Surrogate-model predictions

Within estimated HSE06, the 1NN complex of a single H interstitial with an interstitial Li atom in baddeleyite-type HfO2 (remark: shallow levels aren't counted) is found to have an energy of the +2/0 transition above the valence band top of 3.71 eV.